Note: every value here is a machine-learned estimate of the named method's result; none was calculated or measured. Some random noise has been added.

System: the W interstitial in the first coordination shell of As occupying one Sc site in Sc2O3 (Ia-3); functional: ML-estimated HSE06; pair binding energy (energy of the isolated neutral defects minus that of the neutral pair): 2.74 eV.
We consider the nearest-neighbour pair of Si on the La sublattice and substitutional Au on the Al site in LaAlO3 (remark: all defects neutral), for which the ML-estimated HSE06 defect-pair binding energy is about 4.5 eV.
The value we adopt for the ML-estimated HSE06 pair binding energy (energy of the isolated neutral defects minus that of the neutral pair) of the C_i defect directly beside one S atom in an interstitial position in Ge is about 1.4 eV.
Note that the ML-estimated r2SCAN interface segregation energy for Sn occupying one Si site at the interface of SiGe(001) with an overlayer of Au (remark: an idealized interface) is about -0.2 eV.
This section concerns a complex of interstitial F and the Au interstitial at nearest-neighbour separation in wurtzite BeO, whose pairing energy (isolated neutral defects minus neutral pair, positive if bound) in ML-estimated HSE06 is 2.9 eV.
We consider CuPd(110)/La2SiO5(-101) (X1 oxyorthosilicate structure) with Cl at an areal density of 12.4 nm^-2 between film and substrate (remark: not checked against measurements), for which the ML-estimated r2SCAN relaxed work of separation (impurity left on the energetically preferred surface) is about 0.66 J/m2.
